ML-r2SCAN+rVV10 predicts that Pm-3m KMgF3(100) on I4/mcm SrS2(001) has a shortest film–substrate distance of 2.76 Å.
ML-r2SCAN+rVV10 predicts that P4/mmm Ba2Nb5O9(001) on C2/m ZnV2O6(10-1) has a shortest film–substrate distance of 2.17 Å.
ML-r2SCAN+rVV10 gives the SrTiO$_{3}$ (100)/RbBr (100) interface a shortest film–substrate distance of 2.83 Å.
ML-r2SCAN+rVV10 gives the CaF$_{2}$ (110)/CaMg$_{2}$As$_{2}$ (10$\bar{1}$1) interface a shortest film–substrate distance of 1.97 Å.
ML-r2SCAN+rVV10 gives the CaAg (001)/Sr$_{2}$Ge (001) interface a shortest film–substrate distance of 2.85 Å.
ML-r2SCAN+rVV10 predicts that the Sc$_{2}$C (0001)/CaF$_{2}$ (110) interface has a shortest film–substrate distance of 2.16 Å.
ML-r2SCAN+rVV10 gives the RbAgO (100)/K$_{3}$Sb (0001) interface a shortest film–substrate distance of 2.53 Å.
ML-r2SCAN+rVV10 gives Pa-3 PtAs2(100) on Ibam SiSe2(100) a shortest film–substrate distance of 2.71 Å.
ML-r2SCAN+rVV10 predicts that P63/mmc Tl(0001) on Fm-3m CaF2(110) has a shortest film–substrate distance of 2.94 Å.
ML-r2SCAN+rVV10 predicts that the VB$_{2}$ (10$\bar{1}$1)/Pt$_{2}$B (0001) interface has a shortest film–substrate distance of 2.09 Å.
ML-r2SCAN+rVV10 predicts that the β-W (100)/Cu$_{2}$ZnGeSe$_{4}$ (001) interface has a shortest film–substrate distance of 2.50 Å.
ML-r2SCAN+rVV10 predicts that the HfS$_{2}$ (0001)/PdSb$_{2}$ (111) interface has a shortest film–substrate distance of 2.57 Å.
ML-r2SCAN+rVV10 gives the Ho (10$\bar{1}$0)/Sr$_{3}$V$_{2}$O$_{8}$ (0001) interface a shortest film–substrate distance of 2.19 Å.
ML-r2SCAN+rVV10 predicts that the Ga$_{4}$GeO$_{8}$ (20$\bar{1}$)/CsO (010) interface has a shortest film–substrate distance of 2.34 Å.
ML-r2SCAN+rVV10 predicts that the ZnTiO$_{3}$ (10$\bar{1}$4)/HfS$_{2}$ (0001) interface has a shortest film–substrate distance of 2.83 Å.
ML-r2SCAN+rVV10 predicts that the tetragonal ZrO$_{2}$ (001)/CoAsS (010) interface has a shortest film–substrate distance of 2.03 Å.
ML-r2SCAN+rVV10 gives the tetragonal HfO$_{2}$ (001)/ZnTe (100) interface a shortest film–substrate distance of 2.03 Å.
ML-r2SCAN+rVV10 gives the MgSc$_{2}$S$_{4}$ (100)/Bi$_{4}$Ge$_{3}$O$_{12}$ (100) interface a shortest film–substrate distance of 1.90 Å.
ML-r2SCAN+rVV10 predicts that R-3m MoB2(10-11) on P63/mmc BN(0001) has a shortest film–substrate distance of 2.79 Å.
ML-r2SCAN+rVV10 predicts that the TiN (100)/Cu (111) interface, fit 3 has a shortest film–substrate distance of 2.15 Å.
ML-r2SCAN+rVV10 predicts that F-43m GaSb(100) on P-4m2 AlInP2(001) [zincblende (100)] has a shortest film–substrate distance of 2.39 Å.
ML-r2SCAN+rVV10 predicts that the Ba$_{2}$SnO$_{4}$ (001)/HfSe$_{2}$ (0001) interface has a shortest film–substrate distance of 3.40 Å.
ML-r2SCAN+rVV10 predicts that the LaSeF (10$\bar{1}$4)/ZnIn$_{2}$Se$_{4}$ (100) interface has a shortest film–substrate distance of 2.52 Å.
ML-r2SCAN+rVV10 gives the SmSF (001)/KCuO$_{2}$ (110) interface a shortest film–substrate distance of 2.90 Å.